Machine-learning estimates, not calculations

Task: estimate the ML-DFT-HSE06 result for a defect pair of a tin dopant on a silicon site and a magnesium dopant on a hafnium site in tetragonal hafnium(IV) silicate (I41/amd, No. 141).
Answer: association energy (> 0 is attractive) for Mg_Hf^{-} + Sn_Si^{0} ⇌ (Mg_Hf–Sn_Si)^{-} 0.44 eV

Task: estimate the estimated DFT-HSE06 result for a defect pair of an interstitial potassium atom and a beryllium dopant on a silicon site in zincblende carborundum (remark: shallow levels aren't counted).
Answer: (0/-) charge transition level above the VBM 0.68 eV

Q: What does ML-DFT-r2SCAN give for migration of the niobium interstitial in β-gallium sesquioxide (q = +4)?
A: The migration barrier is 1.28 eV.

Task: estimate the ML-DFT-HSE06 result for a defect pair of a tin dopant on a molybdenum site and a gallium dopant on a molybdenum site in 2H-moly disulfide (P63/mmc, No. 194).
Answer: association energy (> 0 is attractive) for Ga_Mo^{-} + Sn_Mo^{-} ⇌ (Ga_Mo–Sn_Mo)^{2-} -0.01 eV

Task: estimate the ML-predicted DFT-r2SCAN result for migration of the rhenium interstitial in wurtzite aluminium nitride (q = +2).
Answer: migration barrier 2.08 eV

Task: estimate the ML-DFT-r2SCAN result for diffusion of gallium-site calcium via gallium vacancies in zincblende gallium(III) antimonide (q = -4).
Answer: migration barrier 2.12 eV

Task: estimate the ML-predicted DFT-HSE06 result for a defect pair of a scandium dopant on a gallium site and a lithium dopant on a gallium site in zincblende gallium monoarsenide (F-43m, No. 216) (remark: shallow levels aren't counted).
Answer: (-/2-) charge transition level above the VBM 0.31 eV

Q: What does ML-estimated DFT-HSE06 give for a defect pair of tellurium on a lattice site and arsenic on a lattice site in diamond (carbon)?
A: The association energy (> 0 is attractive) for As_C^{0} + Te_C^{0} + e⁻ ⇌ (As_C–Te_C)^{-} is 1.7 eV.